Q: What does ML-r²SCAN+U give for CrMnO6Sr2 (space group C2/m)?
A: The pressure derivative of the band gap is -2 meV/GPa.

Task: estimate the ML-r²SCAN+rVV10 with HSE06 band edges result for AlSb (110) [F-43m] grown on La2O2S (01-11) [P-3m1].
Answer: CBO (AlSb relative to La2O2S) -0.28 eV

Q: What does ML-r²SCAN+rVV10 give for Co (0001)/MgTiO3 (10−14) (remark: this method failed a lab check)?
A: The contact angle (CA) is 122 degrees.

Task: estimate the ML-r²SCAN+U and HSE06 result for Ba2Cl6OV (space group Cc).
Answer: elastic constant C11 51 GPa

Task: estimate the ML-r2SCAN meta-GGA result for HfN4Ti2 (space group P4122).
Answer: sub-bandgap reflectance 0.318

Task: estimate the ML-r2SCAN meta-GGA result for Be3Mo3N4P2 (space group P63/mmc).
Answer: compressional wave velocity 9.22 km/s

Q: What does ML-r2SCAN meta-GGA give for Al2Nb3Ni4 (space group C2/m)?
A: The electronic density of states at the Fermi level N(EF) is 0.62 per eV per atom.

Q: What does ML-r²SCAN+rVV10 shifted to the HSE06 gap give for Cd3Cl8CsTl (space group P63mc)?
A: The threshold energy for direct absorption of 1 per micrometer is 4.83 eV.